Approximate values: calculated results with some random noise added.

The approximate r²SCAN+rVV10 data give the W<sub>sep</sub> for an InGa<sub>3</sub>N<sub>4</sub>(010) [wurtzite (11-20)]/TiO<sub>2</sub>(112) (I4<sub>1</sub>/amd) junction as 1.38 J m⁻².
The table lists the approximate DFT (r2SCAN) interfacial segregation energy relative to bulk GaAs for B in place of Al or Ga at the interface of Al0.25Ga0.75As on GaAs(001) (1.56×10¹⁴ per cm²) as -0.05 eV.
The entry for diffusion of the F<sub>O</sub>-V<sub>O</sub> complex in α-quartz germanium dioxide (P3<sub>1</sub>21, trigonal, charge state +3) (remark: The guest and the vacancy have formal charges of one sign, so they may repel, and be kept together only by the definition; In r2SCAN a form with the empty site further from the guest, or the host further rearranged, lies up to 0.2 eV below the lowest compact form) records the approximate DFT (r2SCAN) E<sub>m</sub> (3D, upper bound) as about 2.3 eV.
The approximate DFT (r2SCAN) result for the migration barrier for 3D percolation of H migration by the interstitial mechanism in Cu2O (Pn-3m, cuprite, charge -1) (remark: The lowest form's or the saddle's largest moves, in the smaller cell and then in HSE06, add up to over 0.8 Å, so HSE06's value is less sure) is 0.06 eV.
Here the impurity segregation energy from the bulk for substitutional Se on Si site 13 (6 Ti and 1 Si neighbors) in the film of the amorphous Ti<sub>0.50</sub>Si<sub>0.50</sub>/Si contact (sample 8) is given by approximate r²SCAN (VASP, unrelaxed, cutoff ev: 450, datasets: semicore, k points: 2) as -2.4 eV.
As for the interface of AlAs on GaAs(001), the CBM of AlAs relative to GaAs with approximate DFT (r2SCAN) comes out at 0.42 eV.
Checked the approximate r²SCAN+rVV10 with HSE06 band edges CBM of the top layer relative to the bottom layer for a vertical PbFI/PbI<sub>2</sub> heterostructure of monolayers and got 0.23 eV.
[approximate r²SCAN with HSE06 band edges] The Schottky barrier height for electrons for the CaSi/Si(100) interface, with O segregated at the interface (remark: this method failed its lab check) is about 0.77 eV.
Q: What is the approximate r²SCAN+rVV10 with HSE06 band edges Schottky barrier height for holes for monolayer PtSe2 on In(101) (remark: this method failed a lab check: a barrier's change between two contacts, against spectra)? A: 1.03 eV.
According to approximate hybrid DFT (HSE06), the highest solute-jump saddle-point energy E<sub>sp</sub> for diffusion of the Sb<sub>As</sub>-V<sub>As</sub> complex in zinc-blende aluminum arsenide (F-43m, cubic, charge state +1) (remark: The lowest form's or the saddle's largest moves, in the smaller cell and then in HSE06, add up to over 0.8 Å, so HSE06's value is less sure) equals about 1.9 eV.
For a vacancy–Sc defect pair (VO–ScMg) in rock-salt magnesium oxide, the complex binding energy (neutral defects, positive = bound) expected from approximate hybrid DFT (HSE06) is 0.47 eV.
Next is a Sc–C defect pair (ScZr–CO) in monoclinic zirconia, where approximate DFT (r2SCAN) puts the minimum computed energy of the pair at 4.4 Å relative to the pair at its shortest separation (total charge -3) at -0.43 eV.
Using approximate hybrid DFT (HSE06), we find that the ΔE<sub>seg</sub> (bulk Ge → interface) for substitutional Ga on Ge or Si sites at the Ge/Si(111) interface (areal density 1.95 × 10¹⁴ cm⁻²) is about 0.12 eV.
In approximate DFT (r2SCAN), the interfacial segregation energy relative to bulk Si<sub>0.75</sub>Ge<sub>0.25</sub> associated with H as an interstitial at the interface of Si0.75Ge0.25 on Si(110) (1.19×10¹⁴ per cm²) (remark: the alloy is an ordered stand-in) is about 0.0 eV.
Using approximate r²SCAN+rVV10 with HSE06 band edges, we find that the CBM of the film relative to the substrate for FeSe<sub>2</sub>(101) deposited on As<sub>2</sub>Se<sub>3</sub>(010) is about 0.43 eV.
Approximate hybrid DFT (HSE06) migration barrier for 3D percolation for He interstitial migration in tetragonal strontium titanate (I4/mcm, tetragonal, charge state 0): 0.22 eV.
The approximate DFT (r2SCAN) functional places the complex binding energy (Sn<sub>Ga</sub><sup>+1</sup> + V<sub>In</sub><sup>0</sup> ⇌ (Sn<sub>Ga</sub>–V<sub>In</sub>)<sup>+1</sup>, positive = bound) for Sn on Ga's site next to a vacancy of In in InGaZnO4 (P2/m, an ordered alloy) (remark: the host may rearrange around Sn_Ga–v_In(+1); Sn_Ga–v_In can rearrange into a lower defect; the host may rearrange around v_In(0)) at 0.40 eV.
The value we adopt for the approximate r²SCAN (Ansatz, on VASP's structure, k points: 4, spin orbit: False) ΔSBH for electrons of sulfur incorporated interstitially in an amorphous Hf<sub>0.50</sub>Si<sub>0.50</sub> film contacting Si (site 3 of sample 4, with 1 hafnium and 5 silicon neighbors) is about -0.13 eV.
